Q: What does ML-r²SCAN give for Fe3CoRh4 (space group Im-3m)?
A: The estimated bandgap energy is 0.00 eV.

Task: estimate the ML-r2SCAN+rVV10 result for KCu2PSe4 (space group P213).
Answer: electron band mass 1.27 m0

Task: estimate the ML-r²SCAN result for Hf6Cu7Ni16 (space group P-4m2).
Answer: estimated bandgap energy 0.00 eV

Task: estimate the ML-r²SCAN result for a-SiO<sub>2</sub>/(Dy,Te)O<sub>x</sub>/a-HfO<sub>2</sub> (Dy:Te = 75:25 in the interlayer) (remark: a learned potential made the glass; this method failed a lab check; the HfO2 is largely crystalline).
Answer: gate threshold voltage shift -0.418 V

Task: estimate the ML-HSE06 result for Ag<sub>2</sub>AsOF<sub>5</sub> (space group Imm2, No. 44).
Answer: estimated bandgap energy 3.19 eV

Q: What does ML-r²SCAN give for the (100) Ra<sub>2</sub>Ti<sub>3</sub>O<sub>8</sub> surface (space group C2/m, No. 12)?
A: The γ<sub>surf</sub> is 0.52 J/m2.

Q: What does ML-r²SCAN give for Ta9Nb2Al12Cu3 (space group P-43m)?
A: The bulk modulus B<sub>0</sub> is 169 GPa.

Task: estimate the ML-r2SCAN+D4 result for the (10-1) Bi<sub>2</sub>AlTe<sub>4</sub>Br surface (space group C2/m, No. 12).
Answer: ionisation energy 5.56 eV

Task: estimate the ML-r2SCAN with HSE06 band edges result for a missing O atom (VO) in C<sub>13</sub>H<sub>13</sub>NOS (space group Pc, No. 7) (in the growth environment that most promotes this defect) (remark: further charges may be stable).
Answer: defect formation energy with E<sub>F</sub> halfway between the VBM and CBM 0.71 eV

Q: What does ML-r²SCAN give for the (110) surface of Sr3WN4 (space group Pmn21)?
A: The ionisation energy is 2.22 eV.

Q: What does ML-r²SCAN give for amorphous HfO<sub>2</sub> with a crystalline MoScC<sub>2</sub> metal gate, with 4.5 interfacial O atoms per nm² (remark: a learned potential made the glass)?
A: The unrelaxed work of adhesion is 3.49 J/m2.

Task: estimate the ML-HSE06 with spin–orbit coupling result for GaSb/CdSe on InP(001) (remark: this method failed a lab check).
Answer: CBO (second layer − the first layer) -0.91 eV

Q: What does ML-r2SCAN+rVV10 give for amorphous boron lanthanum oxynitride (La/(B+La) = 0.47, N/(N+O) = 0.23) (remark: a learned potential made the glass)?
A: The density is 4.83 g cm⁻³.

Q: What does ML-HSE06 give for K<sub>2</sub>Cs<sub>2</sub>SrCl<sub>6</sub> (space group C2/m, No. 12)?
A: The estimated bandgap energy is 6.38 eV.

Task: estimate the ML-PBE0 result for SrHf<sub>15</sub>O<sub>31</sub> (space group P1, No. 1).
Answer: static ε<sub>r</sub> 18.2

Task: estimate the ML model of a learned potential result for amorphous Ge35Ga11Y8Te46.
Answer: density 5.25 g cm⁻³